Rough figures, taken from calculations and perturbed at random.

For a gold–manganese defect pair (Au_Si–Mn_i) in diamond cubic Si (No. 227), the (+1/0) charge transition level above the VBM expected from approximate r²SCAN is about 0.64 eV.
The approximate r²SCAN data give the (−1/−2) charge transition level above the VBM for a silicon–zinc defect pair (Si_As–Zn_Ga) in zinc-blende GaAs as about 0.40 eV.
For the (+1/0) charge transition level above the VBM for a nitrogen–sulfur defect pair (N_O–S_O) in wurtzite ZnO (remark: N_O–S_O can rearrange into a lower defect), the approximate PBE0 value is 1.1 eV.
We report the approximate HSE06 (+2/−1) charge transition level above the VBM for a carbon–tantalum defect pair (C_O–Ta_Hf) in monoclinic HfO2 (No. 14) as about 2.41 eV.
Within the approximate PBE0 approximation, the (+1/0) charge transition level above the VBM for an aluminum–niobium defect pair (Al_Hf–Nb_Hf) in monoclinic HfO2 (No. 14) takes the value about 1.2 eV.
Going by approximate PBE0, the (+4/+3) charge transition level above the VBM for a chlorine–strontium defect pair (Cl_O–Sr_Zr) in monoclinic ZrO2 should be about 0.77 eV.
The (+2/0) charge transition level above the VBM that approximate r²SCAN assigns to a sulfur–tin defect pair (S_O–Sn_Zn) in B4 ZnO is about 1.3 eV.
In approximate HSE06, the (−2/−3) charge transition level above the VBM associated with a vacancy of Zn next to a vacancy of Zn in zinc-blende ZnSe (F-43m) (remark: v_Zn–v_Zn can rearrange into a lower defect) is about 1.49 eV.
Property: (0/−2) charge transition level above the VBM; system: a fluorine–lanthanum defect pair (F_O–La_Zr) in HfZrO4 (No. 7, compositionally ordered alloy) (remark: F_O–La_Zr(-2) has rearranged away from the named sites; the host may rearrange around F_O–La_Zr(-2)); approximate PBE0 value: 5.6 eV.
System: a sulfur–carbon defect pair (S_Si–C_i) in diamond cubic Si (remark: S_Si–C_i(0) can rearrange into a lower defect; S_Si–C_i(0) has rearranged away from the named sites; S_Si–C_i can rearrange into a lower defect); functional: approximate HSE06; (+1/0) charge transition level above the VBM: 0.2 eV.
The approximate r²SCAN result for the (−1/−2) charge transition level above the VBM of a boron–titanium defect pair (B_Si–Ti_Hf) in zircon-type HfSiO4 is about 3.66 eV.
When nitrogen replacing oxygen (N_O) in rhombohedral LaAlO3 is treated with approximate r²SCAN, the (0/−1) charge transition level above the VBM is about 1.5 eV.
With the approximate PBE0 functional, the (+2/0) charge transition level above the VBM for a lanthanum–lanthanum defect pair (La_Hf–La_Hf) in HfZrO4 (No. 7, compositionally ordered alloy) (remark: the host may rearrange around La_Hf–La_Hf(+2); the host may rearrange around La_Hf–La_Hf(0); La_Hf–La_Hf can rearrange into a lower defect) works out to about 1.2 eV.
The approximate r²SCAN result for the (−1/−2) charge transition level above the VBM of a lanthanum–titanium defect pair (La_Hf–Ti_Hf) in hafnon (HfSiO4) is about 3.21 eV.
